Source of all values: a machine-learned model estimating the named method's output, not calculations or measurements. Some random noise has been added.

The neutral-pair binding energy (positive when the pair is more stable than its separate neutral parts) obtained with ML-estimated HSE06 for a defect pair in tetragonal SrTiO3 with the P-on-Sr substitution next to the B_Sr substitutional defect is 0.9 eV.
The table lists the ML-estimated HSE06 pair binding energy for a complex of the Ni adatom and a single B adatom at nearest-neighbour separation in monolayer WS2 (remark: all defects neutral) as 1.1 eV.
For substitutional B on the N site as a nearest neighbour of a single Co interstitial in Si2N2O (remark: all defects neutral), the binding energy at the ML-estimated HSE06 level of theory is about 5.4 eV.
For the Co interstitial captured by an empty O lattice site in bixbyite Y2O3, ML-estimated HSE06 gives the pair stabilization energy (energy saved by combining two neutral defects into a neutral complex) as 2.92 eV.
The short answer is that the ML-estimated HSE06 defect binding energy (pair and separate parts all uncharged, positive means bound) for an extra C atom between lattice sites in the first coordination shell of a single Bi atom replacing O in TiO2 (P42/mnm) is about -0.2 eV.
In this work, the binding energy (separated minus paired, all defects neutral) for F substituting for S as a nearest neighbour of the W vacancy in monolayer WS2 at the ML-estimated HSE06 level is about 2.2 eV.
We report the ML-estimated HSE06 neutral-state binding energy for the Pd_i defect as a nearest neighbour of C on the As sublattice in In0.5Ga0.5As, with In and Ga in alternate (001) planes (the real alloy is mostly random) as about 0.8 eV.
For a system consisting of the Ca-on-Zn substitution next to As occupying one O site in wurtzite ZnO, the ML-estimated HSE06 binding energy (drop in energy from two distant neutral defects to one neutral pair) is -0.7 eV.
We report the ML-estimated HSE06 neutral-state binding energy for interstitial Co adjacent to Br occupying one O site in rhombohedral LaAlO3 as about 0.4 eV.
Checked the ML-estimated HSE06 binding energy (cost of moving the two defects far apart, all species neutral) for a single F atom replacing O next to P occupying one Hf site in hafnon, HfSiO4 and got about 3.02 eV.
ML-estimated HSE06 pair binding energy for the Co interstitial with a single Pt interstitial as its nearest neighbour in α-Al2O3 (remark: all defects neutral): 2.5 eV.
